Machine-learning estimates for known or invented materials (not simulated directly):

ML-r2SCAN+rVV10 run on cubic gold(100)/tetragonal NbGa3(101) interface, coincidence cell 3 (remark: this method failed a lab check) finished: work of interfacial separation = 2.92 J m⁻²
ML-HSE06 run on Cs3Hg2NiF9 (space group P-3m1) finished: estimated E_gap = 3.06 eV